Machine-learning estimates, not calculations

{"formula": "SrWO₄(001) grown on BiO₂(100)", "xc": "ML-predicted r2SCAN+rVV10", "work of separation [J/m²]": 0.3}
{"formula": "LuS(100) grown on Co₂AlSi₂(01-11)", "xc": "ML-predicted r2SCAN+rVV10", "work of separation [J/m²]": 1.95}
{"formula": "BaPd(010) grown on CoSi(111)", "xc": "ML-predicted r2SCAN+rVV10", "work of separation [J/m²]": 2.15}
{"formula": "SiC(110) [F-43m] grown on cubic GaN(100)", "xc": "ML-predicted r2SCAN+rVV10", "work of separation [J/m²]": 4.1}
{"formula": "Ca₃PN(100) grown on KHgF₃(100)", "xc": "ML-predicted r2SCAN+rVV10", "work of separation [J/m²]": 3.95}
{"formula": "TiAlN₂(001) [rock salt (100)] grown on PdHg(101)", "xc": "ML-predicted r2SCAN+rVV10", "work of separation [J/m²]": 2.28}
{"formula": "WSi₂(101) grown on TaRu(101)", "xc": "ML-predicted r2SCAN+rVV10", "work of separation [J/m²]": 4.43}
{"formula": "Na(110)–V₂O₅(001) interface", "xc": "ML-predicted r2SCAN+rVV10", "remark": "this method failed a lab check: a work of adhesion's change between two substrates", "work of separation [J/m²]": 2.12}
{"formula": "LuPd(110) grown on AlSb(110)", "xc": "ML-predicted r2SCAN+rVV10", "remark": "this method failed a lab check: work of separation", "work of separation [J/m²]": 1.85}
{"formula": "Ti₂O₃(0001) grown on PbCl₂(001)", "xc": "ML-predicted r2SCAN+rVV10", "remark": "this method failed a lab check: work of separation", "work of separation [J/m²]": 1.01}
{"formula": "Mn₅Ge₃(10-10) grown on Rb₂PbCl₆(100)", "xc": "ML-predicted r2SCAN+rVV10", "remark": "this method failed a lab check: work of separation", "work of separation [J/m²]": 0.76}
{"formula": "Ca(100) grown on SrZnF₄(001)", "xc": "ML-predicted r2SCAN+rVV10", "remark": "this method failed a lab check: work of separation", "work of separation [J/m²]": 2.12}
{"formula": "Cmcm TaB(001) on P42/mnm FeGa3(111)", "xc": "ML-predicted r2SCAN+rVV10", "remark": "this method failed a lab check: work of separation", "work of separation [J/m²]": 3.42}
{"formula": "Pnma TiB(001) on P42/mnm IrO2(110)", "xc": "ML-predicted r2SCAN+rVV10", "work of separation [J/m²]": 6.46}
{"formula": "AgLaOS(001) grown on LiF(100)", "xc": "ML-predicted r2SCAN+rVV10", "work of separation [J/m²]": 0.46}
{"formula": "ThTe(110) grown on Li₂Te(111)", "xc": "ML-predicted r2SCAN+rVV10", "remark": "this method failed a lab check: work of separation", "work of separation [J/m²]": 0.7}
{"formula": "Nb₃Sn(100) grown on CaZnF₄(001)", "xc": "ML-predicted r2SCAN+rVV10", "remark": "this method failed a lab check: work of separation", "work of separation [J/m²]": 1.38}
{"formula": "PdCoO₂(01-12) grown on BaAg₂(011)", "xc": "ML-predicted r2SCAN+rVV10", "work of separation [J/m²]": 1.61}
{"formula": "Cmcm CaAg(010) on Pnma Pt3Ge2(100)", "xc": "ML-predicted r2SCAN+rVV10", "work of separation [J/m²]": 2.87}
{"formula": "CrB₄(100) grown on ScS(100)", "xc": "ML-predicted r2SCAN+rVV10", "work of separation [J/m²]": 2.84}
{"formula": "Pb(001)–YAlO₃(001) interface", "xc": "ML-predicted r2SCAN+rVV10", "remark": "this method failed a lab check: a work of adhesion's change between two substrates", "work of separation [J/m²]": 0.5}
{"formula": "Fm-3m PbF2(111) on Cmcm CaPtO3(110)", "xc": "ML-predicted r2SCAN+rVV10", "work of separation [J/m²]": 1.24}
{"formula": "PdTe(10-10) grown on KPrO₂(10-14)", "xc": "ML-predicted r2SCAN+rVV10", "remark": "this method failed a lab check: work of separation", "work of separation [J/m²]": 0.54}
{"formula": "F-43m HoNiSb(110) on F-43m ZnS(110)", "xc": "ML-predicted r2SCAN+rVV10", "work of separation [J/m²]": 1.07}